At the ML-r²SCAN level, InMoO4Br [P21/c] shows a CBM effective mass of 3.4 m_e. According to ML-r²SCAN, Cs3RbTc2O8 [No. 12] has a CBM effective mass of 6.2 m_e. According to ML-r²SCAN+rVV10, Sr3InP3 [No. 62] has a CBM effective mass of 0.37 m_e. At the ML-r²SCAN+rVV10 level, BiInGe2S5 [No. 36] shows a CBM effective mass of 0.44 m_e. At the ML-r²SCAN level, Ba2Sb2Te5 [No. 14] shows a CBM effective mass of 0.39 m_e. According to ML-r²SCAN, KHF2 [No. 15] has a CBM effective mass of 0.57 m_e. At the ML-r²SCAN+U level, K4Na2Mn6Zn3O18 [No. 160] shows a CBM effective mass of 2.15 m_e. At the ML-r²SCAN level, NaSn4(PO4)3 [No. 161] shows a CBM effective mass of 1.82 m_e. At the ML-r²SCAN+rVV10 level, In3O2I2 [No. 166] shows a CBM effective mass of 0.37 m_e. According to ML-r²SCAN+U, Rb2PdCoF6 [No. 65] has a CBM effective mass of 4.3 m_e. According to ML-r²SCAN+rVV10, Cd2CAs2O6Cl2·5H2O [No. 2] has a CBM effective mass of 0.56 m_e. According to ML-r²SCAN, MgLaO(BiO3) [No. 62] has a CBM effective mass of 0.92 m_e. According to ML-r²SCAN+U, Li4Fe2O5 [No. 14] has a CBM effective mass of 15.1 m_e. At the ML-r²SCAN level, RbBe2(BO3)Cl2 [No. 82] shows a CBM effective mass of 0.50 m_e. According to ML-r²SCAN+rVV10, Xe [P63/mmc] has a CBM effective mass of 0.40 m_e. At the ML-r²SCAN level, Ba5Th3Cu10S16 [No. 164] shows a CBM effective mass of 1.09 m_e.